Estimates, from a fitted model

# ML-estimated band gap [eV]; ML-estimated bulk modulus [GPa]
AsCu3Se15Ta2Ti3 = 0.61, 44.2
Ho2PbSe4 [Pnma] = 1.40, 59
Nd3GdGa4O12 = 4.92, 177
Ba0.01Sr7.997Ge2.043Yb7.949Se24 = 1.51, 49.2
Cs3Cr2AsTe11 = 0.46, 18.1
ZrVN3 = 1.49, 157
H5Pb0.98Cu0.02C2SIN6 = 2.50, 17.3
As2PbS6 = 1.85, 26.2
KCoC3O3P3 = 3.07, 23.2
NaInSnS3O = 2.68, 28.5
Ir0.67Se1.6Te0.4 = 0.59, 86
K2NbRbS4 [Fddd] = 3.13, 17.8
Tm2Hf2O7 = 5.01, 174
YbScSe3 [Cmcm] = 1.13, 63
MoSe1.96S0.04 = 1.48, 45.8
LaOCl0.01Br0.99 = 5.39, 55
SrAg2GeSe4 = 1.38, 40.6
Te0.85S0.15O2 = 3.71, 48.1
SrIr4Al2Ge4 = 0.39, 158
Ag3Zn(BiO2)5 = 2.42, 61
Mg0.49Ni0.51MoO4 = 2.57, 103
EuAgSnAuSe4 = 1.49, 40.1
Sn0.8Ge0.2S [Pnma] = 1.26, 35.7
Na3Y4Dy3O12 = 5.32, 105
Na0.31K0.69AsSe2 = 1.92, 17.3
Li4.89Ga0.11TeO6 = 4.55, 86
Fe0.98V0.02CO3 = 3.30, 117
Rb3Li4Al7S14 = 4.60, 33.7
EuCdGeTe0.5S3.5 = 2.38, 43.2
WC2Cl6 = 1.82, 13.7
Li5ScSe4 = 2.45, 39.4
Mg3Tl2Se4 = 2.18, 32.5